Properties predicted by machine learning for materials that may not exist (not calculations).

| crystal | functional | remark | work of separation W_sep [J/m^2] |
|---|---|---|---|
| Ta(110) on ZnAl2O4(001) (spinel structure) | ML-r2SCAN+rVV10 | this method failed a lab check | 1.49 |